# ML estimates for possibly hypothetical materials

Formula; Space group; Functional; Bare plasma frequency ωpl [eV]
Au6HfInIr8Y4; #10; ML-DFT-r2SCAN; 3.43